A fitted model's guesses (not calculations).

Ni₄B₃ on InGaAs₂(110) by ML-r²SCAN with HSE06 band edges (remark: this method failed a lab check) → hole injection barrier 0.64 eV